Estimated by a model fitted to DFT

Pd20Te7(01-12)/HfIr3(100) interface
functional: ML-estimated r²SCAN+rVV10
work of separation: 4 J/m²